CS2 in Fd-3m, #227, (111) face / ML-r²SCAN / surface energy 0.03 J/m2
Zn2Al2In in R-3m, (01-15) surface / ML-RPBE / O adsorption energy (RPBE) -1.04 eV
Sr0.5Ca0.5SnO3/strontium hafnate interface grown on PrScO3(001) / an ML model of a dielectric-dependent hybrid+SOC (remark: this method failed a lab check) / CBO (second layer − the first layer) 2.07 eV
Ga8Sn2Y in P6_3/mmc, #194 / ML-r²SCAN / ωp 6.55 eV
Na5NbO5 in C2/c, #15 / ML-HSE / electronic part of the relative permittivity (εel) 2.73
Fm-3m Li2O(111) on R-3m Ge4As2Te7(0001) / ML-r²SCAN+rVV10 with HSE06 band edges / VBO (film − the substrate) -1.10 eV
Y6AuC3 in P2_1/m, #11, (115) face / ML-r²SCAN / surface energy 1.05 J/m2
CaZrGeO5 in P-1, #2 / ML-PBE0 / predicted band gap 6.48 eV